Neural-network predictions (not simulated directly)

Calculations on glassy 51SiO2·49WO3 with ML-r2SCAN+rVV10 (remark: a learned potential made the glass) yield a Young's modulus of 43.3 GPa.